# Estimates from a network trained on simulations for known or invented materials

Q: What does ML-r²SCAN give for orthorhombic SrAg₄Ge₂ (Cmmm)?
A: The Drude plasma frequency is 5.7 eV.

Q: What does ML-r²SCAN+rVV10 give for SiBNH glass (atomic ratio Si:B:N:H = 23:19:29:29, mass density 1.845 g cm⁻³) (remark: a learned potential made the glass)?
A: The Young's modulus (Y) is 68 GPa.